Learned estimates of DFT results for known or invented materials (not simulated directly).

H20MgN10O12 (P-1) | ML-HSE06 | predicted band gap with spin-orbit coupling 3.93 eV
La6N14P2Ta2Zn (P2_1/m) | ML-HSE06 | predicted band gap with spin-orbit coupling 1.86 eV